{"compound": "trigonal Hf6IrScMn", "space_group": "P-31c", "method": "ML-r2SCAN+U", "formation enthalpy [eV atom⁻¹]": -0.29}
{"compound": "P6/mmm ZrB2(10-11) on F-43m BeS(110)", "method": "ML-r2SCAN+rVV10 with HSE06 band edges", "remark": "this method failed a lab check", "electron injection barrier [eV]": 1.39}
{"compound": "monoclinic PtMnS4", "space_group": "C2/m", "method": "ML-r2SCAN+rVV10", "estimated band gap [eV]": 0.55}
{"compound": "monoclinic C22H18O6", "space_group": "C2", "system": "H_C center", "method": "ML-r2SCAN with HSE06 band edges", "remark": "further charges may be stable", "transition level ε(+1/0) measured from the VBM [eV]": 0.93}